Crystal & Space group & Theory & Electron DOS mass m_de [m_0] \\
\hline
BeSnSb2F15 & #1 & ML-r2SCAN+rVV10 & 1.59 \\
Rb3BeB5O10 & #14 & ML-r2SCAN meta-GGA & 0.55 \\
Na2PbF4 (sodium lead fluoride) & #139 & ML-r2SCAN meta-GGA & 1.53 \\
Zn2NF & I-42d & ML-r2SCAN meta-GGA & 0.255 \\
KNa2InBr4 (potassium sodium indium bromide) & #10 & ML-r2SCAN+rVV10 & 0.70 \\
C2H6PONTeCl2 & P-1 & ML-r2SCAN+rVV10 & 3.9 \\
Na2CdCl4 & Pbam & ML-r2SCAN+rVV10 & 0.43 \\
C8H12BrN3O3Mo & #4 & ML-r2SCAN+rVV10 & 12.7 \\
Mg3In2VN6 (magnesium indium vanadium nitride) & #2 & ML-r2SCAN meta-GGA & 3.2 \\
Ba4SrSe9S2 & #26 & ML-r2SCAN+rVV10 & 0.93 \\
C8H8Br2Rh2S3 & Cc & ML-r2SCAN+rVV10 & 5.1 \\
Ga3S4 (gallium sulfide) & #1 & ML-r2SCAN+rVV10 & 1.04 \\
ScIn2Br3F12 & #143 & ML-r2SCAN meta-GGA & 2.62 \\
C12H8SbN5S2 & P-1 & ML-r2SCAN+rVV10 & 5.1 \\
C16H16O5Ge & P-1 & ML-r2SCAN+rVV10 & 6.3 \\
MnFeAgO4 (manganese iron silver oxide) & #140 & ML-r2SCAN+U & 1.97 \\